Estimated by a model fitted to DFT

* Os(0001) on YF3(111) (β-YF3 structure): ML-r2SCAN+rVV10 (remark: this method failed a lab check: a work of adhesion's change between two substrates) interfacial cleavage energy 0.7 J m⁻²
* BeSiN$_{2}$ (100)/Te$_{2}$SO$_{7}$ (010): ML-r2SCAN+rVV10 work of separation (WoS) 0.9 J m⁻²
* Sc$_{3}$InN (100)/Cu$_{2}$ZnSiS$_{4}$ (110): ML-r2SCAN+rVV10 (remark: this method failed a lab check: work of separation) work of separation (WoS) 1.2 J m⁻²
* AlTi$_{4}$N$_{3}$ (0001)/BaCu$_{2}$O$_{2}$ (100): ML-r2SCAN+rVV10 (remark: this method failed a lab check: work of separation) work of separation (WoS) 2.2 J m⁻²
* Fd-3m MgAl2O4(100) on I4mm BaSrTi2O6(110) [perovskite (100)]: ML-r2SCAN+rVV10 work of separation (WoS) 2.2 J m⁻²
* I-4 ZnIn2Se4(100) on P4/nmm LaOCl(001): ML-r2SCAN+rVV10 work of separation (WoS) 0.2 J m⁻²
* NbAs$_{2}$ (001)/K$_{2}$Se$_{3}$ (110): ML-r2SCAN+rVV10 (remark: this method failed a lab check: work of separation) work of separation (WoS) 1.4 J m⁻²
* NbGe$_{2}$ (10$\bar{1}$0)/CsAu (110): ML-r2SCAN+rVV10 (remark: this method failed a lab check: work of separation) work of separation (WoS) 1 J m⁻²
* Re (10$\bar{1}$0)/SrGa$_{4}$ (112): ML-r2SCAN+rVV10 work of separation (WoS) 2.9 J m⁻²
* K(110) on Ga2O3(0001) (corundum structure): ML-r2SCAN+rVV10 (remark: this method failed a lab check: a work of adhesion's change between two substrates) interfacial cleavage energy 1.4 J m⁻²
* SrMg (111)/LaB$_{6}$ (111): ML-r2SCAN+rVV10 work of separation (WoS) 1.8 J m⁻²
* PtGe$_{2}$ (101)/NdSb (100): ML-r2SCAN+rVV10 work of separation (WoS) 1.7 J m⁻²